Cu5P8 shows an ML-estimated Debye temperature of around 400 K.